Machine-learning estimates, not calculations

1. P63/mmc Mg(0001) on Pbca ZnAs(010): ML-r²SCAN+rVV10 (remark: this method failed a lab check: work of separation) work of separation per unit area 1.2 J/m2
2. TaN (11-20) (P-62m)/Mg2NF (001): ML-r²SCAN+rVV10 (remark: this method failed a lab check: work of separation) work of separation per unit area 2.1 J/m2
3. YB12 (111)/TiIr3 (111): ML-r²SCAN+rVV10 work of separation per unit area 6 J/m2
4. Hf5Te4 (100)/Ni3C (10-14): ML-r²SCAN+rVV10 work of separation per unit area 2.7 J/m2
5. Pnma PtSi(011) on Pm-3n V3Si(111): ML-r²SCAN+rVV10 work of separation per unit area 4.4 J/m2
6. Ti5Si3 (10-10)/PdTe (0001): ML-r²SCAN+rVV10 work of separation per unit area 4 J/m2
7. LiCl (100)/K3AuO (110): ML-r²SCAN+rVV10 work of separation per unit area 0.3 J/m2
8. orthorhombic BaTiO3 (010)/GaP (100): ML-r²SCAN+rVV10 work of separation per unit area 0.7 J/m2
9. YPt3 (110)/CaZrO3 (100): ML-r²SCAN+rVV10 (remark: this method failed a lab check: work of separation) work of separation per unit area 2.3 J/m2
10. CoAl (111)/fcc Co (111): ML-r²SCAN+rVV10 work of separation per unit area 4.1 J/m2
11. GaSb (111)A/AlSb (111)A: ML-r²SCAN+rVV10 work of separation per unit area 1.7 J/m2
12. I4/m Ti5Se4(100) on Pnma Ca2Sn(100): ML-r²SCAN+rVV10 (remark: this method failed a lab check: work of separation) work of separation per unit area 1.1 J/m2